A fitted model's guesses for known or invented materials (not simulated directly).

Calculations on tetragonal LaNiB (P4/nmm) with ML-r²SCAN yield an E$_{form}$ of -0.39 eV per atom.
With ML-r²SCAN, we obtain for orthorhombic Ca$_4$Pd$_3$Ge (Pmm2) a plasma energy of 3.15 eV.